Rough figures, taken from calculations and perturbed at random.

We report the approximate HSE06 metastable (−4/−5) level relative to the valence band maximum for O at the N position adjacent to C at the Si position in β-Si3N4 as 5.00 eV.
The value we adopt for the approximate HSE06 E_seg (from bulk Ge) of Ge on (111) Si with Pb substitution for either Ge or Si at the interface (1.95×10¹⁴ per cm²) is about -0.2 eV.
With the approximate r²SCAN functional, the ΔE_seg (deepest site) for Ir in W at 600 K works out to about -2.3 eV.
Here the migration barrier within the (0 0 1) plane for In interstitial migration in LaAlO3 (R-3c, no. 167, rhombohedral, 1+ charge state) (remark: r2SCAN's barrier changed by -0.31 eV from the smaller supercell to the larger, so it may not be converged in the cell's size) is given by approximate r²SCAN as 0.86 eV.
Our approximate r2SCAN+rVV10 estimate of the work of interfacial separation for cubic LaMg2 (110)/cubic Bi4Si3O12 (110) (remark: this method failed a lab check: work of separation) is 3.20 J m⁻².
System: substitutional Sb on the Ge site at the GaAs/Ge(001) interface (1.55×10¹⁴ per cm²); functional: approximate r²SCAN; ΔE (substituting for Ge in Ge atomic layer 2, relative to the main interface site): 0.0 eV.
For a-Ti0.50Si0.50/Si (contact sample 14, dopant: Sb_Si, plane 2, site 1, NN: 4 Si), the ΔΦ_Bn at the approximate HSE06 + spin-orbit coupling level of theory is about -0.01 eV.
As for the S–vacancy pair moving on the Se sublattice in ZnSe (2+ charge state), the 3D migration barrier with approximate r²SCAN comes out at 1.90 eV.
For BiLuO3/LaScO3 on BiLuO3(001) (remark: this method failed a lab check: barrier for electrons), the conduction band offset of LaScO3 with respect to BiLuO3 expected from approximate dielectric-dependent hybrid + spin-orbit coupling is about 1.4 eV.
With approximate r²SCAN, the lowest calculated energy vs. the NN pair (charge -2, separation 2.95 Å) for a substitutional Sn atom adjacent to a substitutional Be atom in cubic diamond (C) is -1.8 eV.
With the approximate HSE06 functional, the E_seg (from bulk Ge) for the Si0.5Ge0.5/Ge(001) heterojunction with an interfacial Ge or Si atom replaced by Zn (1.55×10¹⁴ per cm²) (remark: the alloy is an ordered stand-in) works out to about 0.02 eV.
The entry for Ga on Al's site next to a vacancy of Al in theta-Al2O3 (C2/m) (remark: Ga_Al–v_Al(-3) may not be converged; v_Al(-3) may not be converged) records the approximate HSE06 binding energy (positive means attraction) for (Ga_Al–v_Al)^{-3} from Ga_Al^{0} + v_Al^{-3} as -0.20 eV.
Going by approximate r²SCAN, the lowest calculated energy vs. the NN pair (charge -4, separation 4.45 Å) for C on O's site next to Mg on Hf's site in monoclinic HfO2 (P21/c) should be about -0.80 eV.
As for C at the B position adjacent to Be at the B position in hexagonal BN, the acceptor ionization energy (0/−1) with approximate r²SCAN comes out at about 4.15 eV.
Modelling Al0.25Ga0.75N on (0001) GaN with S substitution for N at the interface (2.85×10¹⁴ per cm²) with approximate HSE06, one finds that the interfacial segregation energy relative to bulk GaN is about -0.07 eV.
